Estimates, from a fitted model

The ML-estimated polycrystalline bulk modulus of Sb0.97Sn0.03, for what it's worth, is 41 GPa. The ML-estimated formation enthalpy of Nb3W2Br15Cl12, for what it's worth, is -0.92 eV/atom. The ML-estimated refractive index of FeBa3CsBr9, for what it's worth, is 1.83. The ML-estimated Debye temperature of NbTaHoOZr, for what it's worth, is 280 K.